Machine-learning estimates, not calculations

With ML-r²SCAN+rVV10, we obtain for rhodium(111)/yttrium hexaboride (111) (calcium hexaboride structure) (remark: this method has passed no lab check, and failed one on pairs that react) a separation work of 3.69 J/m^2.
With ML-r²SCAN+rVV10, we obtain for Zr₃Si(100) [P4₂/n] grown on calcium(100) [Fm-3m] an ideal work of separation (W_sep) of 1.81 J/m^2.